ML-r2SCAN meta-GGA predicts that the (2-1-11) surface of PtSeO5 [P3] has an ionisation energy of 7.47 eV.
ML-r2SCAN meta-GGA predicts that the (102) surface of Y2MnSe4 [P21] has an ionisation energy of 5.38 eV.
ML-r2SCAN meta-GGA predicts that the (0 1 0) face of K$_3$PaNp$_2$O$_9$ [C2, #5] has an ionisation energy of 3.55 eV.
ML-r2SCAN+U predicts that the (0 0 1) face of Tl$_2$CaSiO$_4$ [C222$_1$, #20] has an ionisation energy of 5.18 eV.
ML-r2SCAN meta-GGA gives the (1 0 0) face of Na$_2$Zn$_2$(SeO$_4$)$_3$ [P2$_1$3, #198] an ionisation energy of 7.38 eV.
ML-r2SCAN meta-GGA gives the (0001) face of AlSiSe$_3$ [P$\bar{3}$1m, #162] an ionisation energy of 6.23 eV.
ML-r2SCAN+rVV10 gives the (1 1 0) face of lithium borocarbide [F$\bar{4}$3m, #216] an ionisation energy of 3.24 eV.
ML-r2SCAN meta-GGA predicts that the (2 0 $\bar{1}$) face of Bi$_8$GeF$_6$ [C2/m, #12] has an ionisation energy of 4.80 eV.
ML-r2SCAN+rVV10 gives the (1 0 $\bar{1}$) face of Tl$_2$GdP$_2$S$_7$ [C2/m, #12] an ionisation energy of 5.76 eV.
ML-r2SCAN+rVV10 gives the (11$\bar{2}$0) face of Ba$_3$UMnSn$_3$S$_3$ [R$\bar{3}$c, #167] an ionisation energy of 2.99 eV.
ML-r2SCAN meta-GGA predicts that the (1 1 $\bar{1}$) face of KB$_3$S$_5$ [C2, #5] has an ionisation energy of 5.43 eV.
ML-r2SCAN+rVV10 predicts that the (01$\bar{1}$3) face of Mg$_2$BiI [P3m1, #156] has an ionisation energy of 4.83 eV.
ML-r2SCAN+U predicts that the (0 0 1) face of VO(SeO$_4$) [P4/n, #85] has an ionisation energy of 7.20 eV.
ML-r2SCAN meta-GGA predicts that the (101) surface of Ba2SeTe2O7 [P-421m] has an ionisation energy of 5.46 eV.
ML-r2SCAN meta-GGA gives the (0 1 0) face of UW$_{23}$N$_{48}$ [C222, #21] an ionisation energy of 5.37 eV.
ML-r2SCAN meta-GGA gives the (10$\bar{1}$1) face of Zn$_3$BN$_3$ [P3, #143] an ionisation energy of 4.41 eV.
ML-r2SCAN+rVV10 gives the (3 0 1) face of layered perovskite Li$_2$La$_2$Ti$_3$O$_{10}$ an ionisation energy of 5.99 eV.
ML-r2SCAN+rVV10 gives the (0 0 1) face of ThHfSi$_2$O$_8$ [I$\bar{4}$m2, #119] an ionisation energy of 7.33 eV.
ML-r2SCAN+rVV10 gives the (1 1 0) face of CsRbK$_2$OBr$_2$ [I4mm, #107] an ionisation energy of 2.40 eV.
ML-r2SCAN meta-GGA gives the (0 0 1) face of AcPaO$_4$ [I4$_1$/amd, #141] an ionisation energy of 5.50 eV.
ML-r2SCAN+rVV10 predicts that the (011) surface of SrAg2SiSe4 [C2221] has an ionisation energy of 4.87 eV.
ML-r2SCAN meta-GGA gives the (1 1 1) face of magnesium stannide [Fm$\bar{3}$m, #225] an ionisation energy of 3.44 eV.
ML-r2SCAN meta-GGA predicts that the (0 1 0) face of InGaSeTe$_2$ [Cmc2$_1$, #36] has an ionisation energy of 5.49 eV.
ML-r2SCAN meta-GGA predicts that the (1 0 0) face of Na$_4$Ca$_3$Ti$_2$N$_6$ [C2/m, #12] has an ionisation energy of 2.23 eV.